C16H13ClO2S in P-1 | ML-r²SCAN+rVV10 | average electron effective mass: 7 m_0
CaCdBe2F8 in P-1 | ML-HSE06 | estimated energy gap: 7.7 eV
PdSn on BeTe(001) | ML-r2SCAN | interfacial energy γ: 0.9 J/m2
MgGeN2(100) [Pna21] on a ZnSnSb2(100) [I-42d] substrate, fit 3 | ML-r²SCAN+rVV10 (remark: this method failed a lab check) | work per unit area to separate the interface into two free surfaces: 1.1 J/m2
YPtRuO5 in P4/mmm | ML-r2SCAN | estimated energy gap: 0.0 eV
YbBe7SiSn7As16 in I-42d, point defect Li_Be, in the growth that favours it most | ML-r²SCAN with HSE06 band edges (remark: further charges may be stable) | defect formation energy at mid-gap: 0.3 eV
LaNiGa in C2/m | ML-r2SCAN | incompressibility: 70 GPa
Cu3NiS4 in I-42m | ML-r²SCAN+rVV10 | estimated energy gap: 0.0 eV